In place of calculations or measurements, all entries below give a machine-learned model's estimate of what the named method would yield. Some random noise has been added.

Modelling an interstitial Cu atom at an interface site in the NbB/Si(111) stack (remark: an idealized interface) with estimated DFT (r2SCAN), one finds that the interface segregation energy (lowest-energy interface site minus semiconductor bulk site) is -1.8 eV.
Our estimated DFT (r2SCAN) estimate of the segregation energy (final minus initial energy as the dopant leaves the semiconductor interior for the best interface site) for the YRh/Si(100) heterointerface hosting an interstitial Zr atom (remark: an idealized interface) is -2.75 eV.
The estimated DFT (r2SCAN) data give the dopant segregation energy for Se occupying one Si site located at the Si(100)/HfN boundary (remark: an idealized interface) as about -0.9 eV.
Within estimated DFT (r2SCAN), the dopant segregation energy (positive if the dopant prefers the semiconductor interior to every interface site) for Sb on a host lattice site at the plane of contact between YIn3 and Si(100) (remark: an idealized interface) comes to -1.9 eV.
In estimated DFT (r2SCAN), the segregation energy (negative when the best interface site is more stable than a site inside the semiconductor) associated with the a-Hf0.6Mg0.4O1.6/Si(100) interface with the Cr_i defect (remark: an idealized interface; a learned potential made the glass) is about 0.35 eV.
The short answer is that the estimated DFT (r2SCAN) segregation energy (best interface site versus semiconductor bulk, negative values favour pile-up) for an interstitial N atom at the interface of SiGe(110) with an overlayer of IrGe (remark: an idealized interface) is -1.1 eV.
The short answer is that the estimated DFT (r2SCAN) interfacial dopant segregation energy for a single As atom replacing Si at the Si(111) face beneath a layer of Ti5Sn3 (remark: an idealized interface) is about -1.6 eV.
